ML estimates for materials that may not exist (not first-principles results).

- amorphous Mg₁₉.₆Ti₁₁.₃Al₁₀.₈O₅₈.₃: ML-DFT-r2SCAN (remark: a learned potential made the glass) estimated gap with tail states 3.34 eV
- amorphous Si₂₉.₄Sc₄.₈O₆₅.₉: ML-DFT-r2SCAN (remark: a learned potential made the glass) estimated gap with tail states 4.65 eV
- amorphous gallium-arsenic-tellurium-selenium (15 at.% Ga, 47 at.% As, 8 at.% Te and 30 at.% Se): ML-DFT-HSE06 (remark: a learned potential made the glass) estimated gap without tail states 1.79 eV
- amorphous germanium-silicon-selenium (14 at.% Ge, 16 at.% Si and 70 at.% Se): ML-r2SCAN+D3 (remark: a learned potential made the glass) estimated gap without tail states 1.92 eV
- amorphous gallium-germanium-arsenic-tellurium-sulfur (35 at.% Ga, 8 at.% Ge, 20 at.% As, 14 at.% Te and 23 at.% S): ML-DFT-HSE06 (remark: a learned potential made the glass) estimated gap without tail states 2.02 eV
- amorphous Sc37Si32Ge31 oxide: ML-DFT-HSE06 (remark: a learned potential made the glass) estimated gap with tail states 5.27 eV
- amorphous gallium-antimony-tellurium (13 at.% Ga, 4 at.% Sb and 83 at.% Te): ML-DFT-HSE06 (remark: a learned potential made the glass) estimated gap without tail states 1.18 eV
- amorphous Sb66Al21Y13 oxynitride with 38% N: ML-DFT-r2SCAN (remark: a learned potential made the glass) estimated gap with tail states 2.12 eV
- amorphous Sr₁₉.₃Si₁₄Y₇.₈O₅₈.₉: ML-DFT-HSE06 (remark: a learned potential made the glass) estimated gap with tail states 5.08 eV
- amorphous Ta53Al42Ti3Si2 oxide: ML-DFT-HSE06 (remark: a learned potential made the glass) estimated gap with tail states 4.73 eV
- amorphous Si₂₀.₂Al₇.₇Ta₅.₇O₆₆.₃: ML-DFT-r2SCAN (remark: a learned potential made the glass) estimated gap with tail states 3.82 eV
- amorphous Si₃₅.₈Al₁.₅O₄₀.₈N₂₂: ML-DFT-r2SCAN (remark: a learned potential made the glass) estimated gap with tail states 3.75 eV
- amorphous Ge₂₁.₂Mg₁₃.₅Al₃.₈O₆₁.₅: ML-DFT-HSE06 (remark: a learned potential made the glass) estimated gap with tail states 4.59 eV
- amorphous Si₁₈Y₁₆.₆Sr₂.₂O₆₃.₂: ML-DFT-r2SCAN (remark: a learned potential made the glass) estimated gap with tail states 4.60 eV
- amorphous germanium-silicon-sulfur (35 at.% Ge, 5 at.% Si and 60 at.% S): ML-r2SCAN+D3 (remark: a learned potential made the glass) estimated gap without tail states 2.18 eV
- amorphous Y₂₄.₄Ga₇.₇Si₆.₆O₆₁.₃: ML-DFT-HSE06 (remark: a learned potential made the glass) estimated gap with tail states 5.06 eV
- amorphous Si₃₀Y₈.₉O₃₆.₇N₂₄.₄: ML-DFT-HSE06 (remark: a learned potential made the glass) estimated gap with tail states 4.47 eV
- amorphous Al₁₈.₂Si₁₆.₃La₃.₄O₅₅.₈N₆.₂: ML-DFT-r2SCAN (remark: a learned potential made the glass) estimated gap with tail states 3.62 eV
- amorphous germanium-arsenic-selenium-sulfur (26 at.% Ge, 5 at.% As, 22 at.% Se and 47 at.% S): ML-DFT-HSE06 (remark: a learned potential made the glass) estimated gap without tail states 2.82 eV
- amorphous silicon-selenium-sulfur (17 at.% Si, 68 at.% Se and 15 at.% S): ML-DFT-HSE06 (remark: a learned potential made the glass) estimated gap without tail states 2.62 eV
- amorphous silicon-arsenic-tellurium-selenium (23 at.% Si, 28 at.% As, 44 at.% Te and 5 at.% Se): ML-r2SCAN+D3 (remark: a learned potential made the glass) estimated gap without tail states 1.29 eV
- amorphous Sb39S41Te20: ML-DFT-HSE06 (remark: a learned potential made the glass) estimated gap without tail states 1.74 eV
- amorphous Sb81Ta19 oxynitride with 19% N: ML-DFT-HSE06 (remark: a learned potential made the glass) estimated gap with tail states 2.99 eV
- amorphous germanium-arsenic-selenium-sulfur (4 at.% Ge, 48 at.% As, 40 at.% Se and 8 at.% S): ML-DFT-HSE06 (remark: a learned potential made the glass) estimated gap without tail states 2.13 eV